Values estimated by a neural network for real and hypothetical materials

At the ML-r2SCAN meta-GGA level, rhombohedral MoSb2S [R-3m, No. 166] shows a modulus of elasticity in shear of 24.4 GPa.
At the ML-r2SCAN+U level, CsK2PuO5 [Immm] shows a modulus of elasticity in shear of 23.8 GPa.